Surrogate-model predictions

Within ML-predicted HSE06, the nearest-neighbour pair of the S-on-C substitution and the F-on-Si substitution in 4H-SiC (remark: shallow levels aren't counted) is found to have a transition level above valence band (+2/+1) of 0.95 eV.
Zn substituting for Ge and Zn substituting for Ge on neighbouring sites in diamond-cubic Ge was studied in ML-HSE06 (remark: shallow levels aren't counted), where its E(-1/-2) − E_VBM equals 0.15 eV.
Within ML-HSE06, La on In's site next to a vacancy of In in InGaZnO4 (space group P2/m) (an ordered alloy) is found to have a binding energy for La_In(0) + v_In(0) → La_In–v_In(0) of 0.57 eV.
The +1 state of Ta_Si bound to a nearest-neighbour Si vacancy in Si (diamond-cubic) was studied in ML-r2SCAN, where its long-range migration barrier equals 1.96 eV.